Compound	Theory	Remark	Electron barrier from the first layer into the second [eV]
Al0.1875Ga0.8125As0.25P0.75/In0.3125Ga0.6875As on GaAs(001)	ML-HSE06+SOC	this method failed a lab check	-0.4
AlAs1−xPx (x = 0.75)/AlAs1−xSbx (x = 0.0625), pseudomorphic on AlAs(001)	ML-HSE06+SOC	this method failed a lab check	0.3
InxGa1−xAs (x = 0.375)/InxAl1−xP (x = 0.6875), pseudomorphic on InP(110)	ML-HSE06+SOC	this method failed a lab check	0.6
In0.75Ga0.25P/Al0.75Ga0.25As0.0625Sb0.9375 on GaSb(001)	ML-HSE06+SOC	this method failed a lab check	1.0
In0.125Al0.375Ga0.5N/In0.1875Al0.5Ga0.3125N, pseudomorphic on GaN(0001)	ML-HSE06+SOC	this method failed a lab check	0.0
InAs0.375P0.0625Sb0.5625/CdSe, pseudomorphic on GaSb(001)	ML-HSE06+SOC	this method failed a lab check	0.0
Cd0.4375Mg0.5625S0.4375Se0.5625/InxAl1−xAs (x = 0.75), pseudomorphic on Cd0.125Mg0.875Se(110)	ML-HSE06+SOC	this method failed a lab check	-0.3
In0.125Al0.875As0.375Sb0.625/AlAs on GaAs(110)	ML-HSE06+SOC	this method failed a lab check	0.3